# Output of a DFT surrogate for materials that may not exist (not calculations)

We ran ML-r²SCAN+rVV10 on monoclinic C$_2$H$_6$ON$_2$ (P2$_1$/c, No. 14) and found that its average electron effective mass is 2.48 m₀.
We ran ML-r²SCAN+rVV10 on Pm(0001) (P6$_3$/mmc)/Cu(110) (Fm$\bar{3}$m), fit 3 (remark: this method failed a lab check) and found that its work of separation is 2.94 J m-2.